Every entry in this file is a machine-learned estimate of what the listed functional would return, not a calculated or measured result. Some random noise has been added.

The entry for the carbon-nitrogen pair (CO–NO) in α-quartz germanium(IV) oxide records the ML-estimated HSE06 binding energy (positive if they attract) (between neutral defects) as 3.0 eV.
With exchange and correlation described by ML-estimated HSE06, the interstitial detachment energy (cost of moving the added interstitial far from the cluster, all species neutral) for Cu at an interstitial site added to a vacancy whose nearest neighbours include two Si in diamond-cubic Ge (Fd-3m) is 3.7 eV.
As for a dopant-vacancy complex of composition Si2V in diamond-cubic Ge after capturing interstitial Pd, the incremental binding energy (separate cluster and interstitial minus the combined complex, all neutral) with ML-estimated HSE06 comes out at 3.62 eV.
[ML-estimated r²SCAN+rVV10] The relaxed work of separation for Pd₂Si(112̄1) covered first with 11.3 atoms/nm² of F and then with Hf(0001) (remark: this method has passed no lab check, and failed one on pairs that react) is 0.4 J m⁻².
The ML-estimated r2SCAN interfacial dopant segregation energy for the In-on-Si substitution sitting between the Mo₈P₅ film and the Si(111) surface (remark: an idealized interface) is -1.9 eV.
Going by ML-estimated HSE06, the binding energy E_b for neutral defects (isolated defects minus complex) for a vacancy of Sc next to interstitial N in cubic Sc2O3 (Ia-3) should be 4.3 eV.
The pair binding energy (neutral pair from neutral constituents, > 0 is attractive) that ML-estimated HSE06 assigns to a hydrogen atom occupying a nitrogen lattice site next to interstitial iron in β-N₄Si₃ is about 4.37 eV.
